Calculated results with some random noise added

Hf0.5Zr0.5O2 in hafnia's polar orthorhombic form, with Hf and Zr in alternate (001) planes, Al on Zr's site next to Ta on Hf's site; approximate HSE06 (remark: some electrons of Al_Zr–Ta_Hf(-3) may be the host's own; some electrons of Al_Zr–Ta_Hf(-4) may be the host's own); location of ε(-3/-4) above the valence band edge: 4.6 eV
zinc-blende GaAs [F-43m], Be_Ga-Ga_As complex; approximate HSE06 (remark: at or just beyond a band edge in HSE06); ε(-2/-3) above the valence band maximum: 1.72 eV
alpha-Al2O3 [R-3c], F on O's site next to a vacancy of O; approximate HSE06; transition level above valence band (+2/+1): 3.31 eV
alpha-quartz SiO2, complex of an extra O atom between lattice sites and Sn on the Si sublattice at nearest-neighbour separation; approximate HSE06; position of the +1/0 level above the VBM: 1.48 eV
polar orthorhombic HfO2, Ti on Hf's site next to a vacancy of Hf; approximate HSE06 (remark: Ti_Hf–v_Hf(-5) may not be converged; Ti_Hf–v_Hf(-6) may not be converged; Ti_Hf–v_Hf can rearrange into a lower defect); -5/-6 ionization level above the VBM: 5.97 eV
Si-I, Pt_Si-Sn_Si complex; approximate HSE06; transition level above valence band (+1/0): -0.06 eV
monoclinic ZrO2, Ca on the Zr sublattice in the first coordination shell of an interstitial H atom; approximate HSE06; transition level above valence band (-1/-3): 4.35 eV